Bi$_{3}$O$_{7}$Pd in P$\bar{1}$
functional: ML-r²SCAN
elastic constant (C11): 156 GPa

RhRuZnZr in Pmmm
functional: ML-r²SCAN
elastic constant (C11): 277 GPa

Al$_{7}$Ir$_{14}$Ni$_{8}$Sn$_{7}$Th$_{7}$Y$_{2}$ in P$\bar{1}$
functional: ML-r²SCAN
elastic constant (C11): 240 GPa

Al$_{2}$Ba$_{2}$F$_{2}$Mn$_{3}$Ti$_{3}$ in P2$_{1}$
functional: ML-r²SCAN
elastic constant (C11): 110 GPa